Surrogate-model predictions

Task: estimate the ML-predicted r²SCAN+rVV10 result for P6/mmm TaB2(10-11) on P2/c InNbO4(110) (remark: this method failed a lab check: work of separation).
Answer: interface separation energy 1.45 J/m²